| formula | symmetry | functional | remark | result |
|---|---|---|---|---|
| interface of AlP with In0.1875Al0.375Ga0.4375P, pseudomorphic on Al0.375Ga0.625P(001) | - | ML-HSE06 + spin-orbit coupling | - | estimated first layer's gap 2.23 eV |
| monoclinic TiO (201)/hcp Er (0001) junction, coincidence cell 2 | - | ML-r2SCAN+rVV10 | - | shortest distance across 2.25 Å |
| orthorhombic La2CoNiSn4 | Amm2, no. 38 | ML-r²SCAN | - | Poisson ratio 0.282 |
| cubic PuPd3 | Pm-3m, no. 221 | ML-r²SCAN | - | size of the spin polarisation at Fermi level 0.5 % |
| hexagonal Y3Mg3Ag2Zn | P-62m, no. 189 | ML-r²SCAN | - | colour CIELAB (L*) 84.5 |
| monoclinic Ti3(PO4)2(OH)2 | P2_1/c, no. 14 | ML-r2SCAN+U | - | universal anisotropy index 1.00 |
| Fe5Pd6Pt | Immm | ML-r²SCAN | - | resistivity times mean free path along worst axis 14.3 ×10⁻¹⁶ Ω m² |
| TaNb8Al2Ga2Au4 | P321 | ML-r²SCAN | - | interband ε2 (5 eV) 9.7 |
| monoclinic Nd3FeInS7 | Cm, no. 8 | ML-r²SCAN | - | mean phonon frequency 181 cm-1 |
| LuSi on diamond(111) | - | ML-r2SCAN with HSE06 band edges | this method failed a lab check | hole barrier 1.19 eV |
| tetragonal La2Bi2SSe | P4mm, no. 99 | ML-r2SCAN+rVV10 | - | interband ε2 (5 eV) 8.7 |
| tetragonal TiAuPd2 | P4/mmm, no. 123 | ML-r²SCAN | - | density 12.3 g/cm³ |
| AgBe2AlS4 | I-42m | ML-r²SCAN | - | zero point energy 56.8 meV/atom |
| rhombohedral Pu2Mn2CdHg3O12 | R-3, no. 148 | ML-r2SCAN+U | - | Poisson ratio 0.339 |
| monoclinic NaP4O6At | C2, no. 5 | ML-r2SCAN+rVV10 | - | electron mass (along c) 1.25 m_e |
| NaBIF4 | C2/m | ML-r2SCAN + spin-orbit coupling | - | valence spin splitting 0.00 meV |